Estimates for ideal, clean interfaces

film of fcc Ni (110) on cubic ZnGa$_2$O$_4$ (110) | ML-estimated r2SCAN+rVV10 (remark: this method failed a lab check: work of separation) | work per unit area to separate the interface into two free surfaces: 1.82 J/m^2
film of rhombohedral Ti$_2$O$_3$ (01$\bar{1}$2) on monoclinic MoO$_2$ (100) | ML-estimated r2SCAN+rVV10 | work per unit area to separate the interface into two free surfaces: 3.48 J/m^2
film of α-Pt$_2$Si (101) on cubic ZrC (100) | ML-estimated r2SCAN+rVV10 | work per unit area to separate the interface into two free surfaces: 2.75 J/m^2
film of hexagonal PtSn (10$\bar{1}$1) on hexagonal NbSe$_2$ (0001) | ML-estimated r2SCAN+rVV10 | work per unit area to separate the interface into two free surfaces: 1.17 J/m^2
film of rhombohedral HgIn (11$\bar{2}$0) on orthorhombic NiSi (111) | ML-estimated r2SCAN+rVV10 | work per unit area to separate the interface into two free surfaces: 2.2 J/m^2
film of monoclinic Ta$_2$Te$_3$ (20$\bar{1}$) on bcc Li (100) | ML-estimated r2SCAN+rVV10 | work per unit area to separate the interface into two free surfaces: 1.32 J/m^2
film of WC-type MoP (10$\bar{1}$1) on cubic NiMnSb (111) | ML-estimated r2SCAN+rVV10 | work per unit area to separate the interface into two free surfaces: 3.36 J/m^2
film of cubic C (111) on orthorhombic Ca$_2$Ge (100) | ML-estimated r2SCAN+rVV10 | work per unit area to separate the interface into two free surfaces: 1.83 J/m^2
film of tetragonal W$_2$B (101) on cubic InAs (110) | ML-estimated r2SCAN+rVV10 (remark: this method failed a lab check: work of separation) | work per unit area to separate the interface into two free surfaces: 2.28 J/m^2
film of tetragonal Hf$_2$Si (101) on cubic GeTe (100) | ML-estimated r2SCAN+rVV10 (remark: this method failed a lab check: work of separation) | work per unit area to separate the interface into two free surfaces: 2.59 J/m^2
film of rhombohedral YOF (0001) on rhombohedral NaLuS$_2$ (0001) | ML-estimated r2SCAN+rVV10 | work per unit area to separate the interface into two free surfaces: 0.43 J/m^2
film of fcc Pd (111) on AuCu3-type TmIn$_3$ (100) | ML-estimated r2SCAN+rVV10 | work per unit area to separate the interface into two free surfaces: 3.6 J/m^2
film of marcasite-type NiSb$_2$ (101) on rutile RuO$_2$ (110) | ML-estimated r2SCAN+rVV10 | work per unit area to separate the interface into two free surfaces: 1.54 J/m^2
film of monoclinic MnPS$_3$ (001) on cubic LaP (100) | ML-estimated r2SCAN+rVV10 | work per unit area to separate the interface into two free surfaces: 0.45 J/m^2
Pnma Ru4Si3(001) on P21212 Pd7Se4(110) | ML-estimated r2SCAN+rVV10 | work per unit area to separate the interface into two free surfaces: 3.27 J/m^2
film of hexagonal Re (10$\bar{1}$0) on cubic BaSnO$_3$ (110) | ML-estimated r2SCAN+rVV10 (remark: this method failed a lab check: work of separation) | work per unit area to separate the interface into two free surfaces: 2.45 J/m^2
film of cubic RuGe (100) on ε-ZnO$_2$H$_2$ (101) | ML-estimated r2SCAN+rVV10 | work per unit area to separate the interface into two free surfaces: 0.87 J/m^2
film of cubic HfN (100) on scheelite CaWO$_4$ (001) | ML-estimated r2SCAN+rVV10 (remark: this method failed a lab check: work of separation) | work per unit area to separate the interface into two free surfaces: 1.74 J/m^2
film of rutile RuO$_2$ (101) on hexagonal ZrNi$_3$ (10$\bar{1}$0) | ML-estimated r2SCAN+rVV10 | work per unit area to separate the interface into two free surfaces: 3.84 J/m^2
film of tetragonal Mo$_5$Si$_3$ (110) on rhombohedral TlSbTe$_2$ (10$\bar{1}$4) | ML-estimated r2SCAN+rVV10 (remark: this method failed a lab check: work of separation) | work per unit area to separate the interface into two free surfaces: 2.26 J/m^2
Pbam Ru5Si3(010) on P6/mmm AlB2(0001) | ML-estimated r2SCAN+rVV10 | work per unit area to separate the interface into two free surfaces: 4.24 J/m^2
Pnma TiB(001) on I-42d CdSiAs2(101) | ML-estimated r2SCAN+rVV10 (remark: this method failed a lab check: work of separation) | work per unit area to separate the interface into two free surfaces: 1.78 J/m^2
Ru (0001)/NbB (111) | ML-estimated r2SCAN+rVV10 (remark: this method has passed no lab check, and failed one on pairs that react) | reversible work per unit area to separate the interface into two free surfaces: 5.29 J/m^2
Pm-3m YPd3(100) on P-6m2 WC(10-10) | ML-estimated r2SCAN+rVV10 | work per unit area to separate the interface into two free surfaces: 4 J/m^2
C2/m TaAs2(10-1) on Fm-3m ThSe(100) | ML-estimated r2SCAN+rVV10 | work per unit area to separate the interface into two free surfaces: 1.62 J/m^2
film of cubic Nb$_3$Sn (100) on C15 NdPt$_2$ (110) | ML-estimated r2SCAN+rVV10 | work per unit area to separate the interface into two free surfaces: 3.55 J/m^2
film of tetragonal Ba$_2$Nb$_5$O$_9$ (001) on tetragonal AlGaAs$_2$ (100) [zincblende (110)] | ML-estimated r2SCAN+rVV10 (remark: this method failed a lab check: work of separation) | work per unit area to separate the interface into two free surfaces: 0.88 J/m^2
Os (0001)/ZnTiO$_3$ (0001) | ML-estimated r2SCAN+rVV10 (remark: this method failed a lab check: a work of adhesion's change between two substrates) | reversible work per unit area to separate the interface into two free surfaces: 1.29 J/m^2
Ir (111)/TiSi (210) | ML-estimated r2SCAN+rVV10 (remark: this method has passed no lab check, and failed one on pairs that react) | reversible work per unit area to separate the interface into two free surfaces: 4.64 J/m^2
film of cubic RbCaF$_3$ (100) on rhombohedral Ga$_3$PO$_7$ (11$\bar{2}$0) | ML-estimated r2SCAN+rVV10 | work per unit area to separate the interface into two free surfaces: 1.53 J/m^2
film of cubic MgAu (111) on γ′-Cu$_3$Al (100) | ML-estimated r2SCAN+rVV10 | work per unit area to separate the interface into two free surfaces: 2.39 J/m^2
film of tetragonal Ti$_2$N (111) on cubic ZrN (100) | ML-estimated r2SCAN+rVV10 | work per unit area to separate the interface into two free surfaces: 2.59 J/m^2